# Values estimated by a neural network for materials that may not exist (not first-principles results)

ML-DFT (r2SCAN) gives Ni2ZrO4 (space group Fd-3m) (remark: without LO-TO splitting) a highest-frequency Γ mode without LO–TO splitting of 727 1/cm.